These calculated values have been blurred a little, so none is exact

When Al in place of one Hf atom paired with F substituting for O in baddeleyite-type HfO2 is calculated with approximate HSE06 (remark: the host may rearrange around Al_Hf–F_O(+2)), the position of the +2/+1 level above the VBM is 0.46 eV.

When C on Al's site next to Zr on Al's site in α-Al2O3 is calculated with approximate HSE06, the complex binding energy for total charge +2 is 0.54 eV.

When the Ge_Si-V_C complex in 4H-SiC is calculated with approximate HSE06, the neutral binding energy is 0.51 eV.